- Al0.875In0.125N/In0.125Al0.1875Ga0.6875N interface grown on Al0.4375Ga0.5625N(0001): ML-HSE06 + spin-orbit coupling (remark: this method failed a lab check) ΔE_c (second layer relative to the first layer) -0.80 eV
- Ga0.25Al0.75As/Ga0.5Al0.5P interface grown on GaAs(001): ML-HSE06 + spin-orbit coupling (remark: this method failed a lab check) ΔE_c (second layer relative to the first layer) -0.34 eV